To the reader: each result here is what a machine-learned model estimates the named functional would give, not a calculation or measurement. Some random noise has been added.

For a substitutional Zr atom complexed with a substitutional Re atom in silicon-I, the binding energy of the complex (neutral defects, positive if bound) at the surrogate HSE level of theory is 2.1 eV.
In the surrogate HSE description of Ba on Ge's site next to interstitial H in zinc-blende SiGe (F-43m, an ordered alloy), the association energy for neutral pair from neutral constituents (energy cost of separating the pair) is 2.3 eV.
In surrogate HSE, the attachment energy (one extra neutral interstitial joining a neutral cluster, positive if bound) associated with interstitial O attached to the vacancy-dopant cluster N2V in diamond cubic Si (Fd-3m) is 2.76 eV.
The surrogate HSE value of the incremental interstitial binding energy for a complex of one vacancy and three Zn on adjoining lattice sites in germanium (Ge) with an extra Ag atom between lattice sites attached (remark: all defects neutral) is 3.2 eV.
Going by surrogate HSE, the binding energy (positive if they attract) (between neutral defects) for the (Sr_Si + Mn_Ge) complex in zinc-blende Si0.5Ge0.5 (F-43m, chemically ordered alloy) should be about 1.91 eV.
[surrogate HSE] The incremental interstitial binding energy for interstitial Mo added to a vacant site bordered by two P in substitutional positions in diamond cubic Si (remark: all defects neutral) is 2.7 eV.
Here the E_bind for neutral pair from neutral constituents (positive if bound) for a nearest-neighbor Nᵢ–C_Si pair in Si-I is given by surrogate HSE as 1.0 eV.
Density functional theory with surrogate HSE puts the Eb (> 0 is attractive) for neutral pair from neutral constituents for the niobium-platinum pair (Nb_{Si}–Pt_{Si}) in Si at about 2.1 eV.
For reference, the surrogate HSE binding energy of the complex (> 0 is attractive) for neutral defects for a pair made of Cu at a substitutional site and Ba at a substitutional site in diamond cubic elemental silicon (Fd-3m) is 1.8 eV.
Method: surrogate HSE; property: binding energy (positive if they attract) (between neutral defects); structure: a pair made of a selenium atom occupying a germanium lattice site and the sodium interstitial (Se_Ge–Na_i) in zinc-blende SiGe (an ordered alloy); value: 0.94 eV.
In the case of Li on Ge's site next to interstitial Zn in zinc-blende SiGe (F-43m, an ordered alloy), the binding energy for neutral pair from neutral constituents (positive = bound) from surrogate HSE is 4.24 eV.
What does surrogate HSE give for the trap binding energy (last interstitial only, all species neutral, positive if trapped) of an interstitial Fe atom bound to a dopant-vacancy complex of composition P3V in Si-I? 3.38 eV.
Surrogate HSE predicts the binding energy (positive if they attract) (between neutral defects) for chlorine at a substitutional site paired with a hydrogen interstitial (Cl$_\text{Ge}$–H$_\text{i}$) in Ge to be 1.88 eV.
For Al_Ge-Hf_i in zincblende Si0.5Ge0.5 (chemically ordered alloy), we find the surrogate HSE pair binding energy (neutral pair from neutral constituents, positive means attraction) to be 1.8 eV.
We consider a pair made of vanadium at an interstitial site and bromine at a substitutional site in Si-I, for which the surrogate HSE pairing energy for neutral pair from neutral constituents (energy cost of separating the pair) is about 1.62 eV.
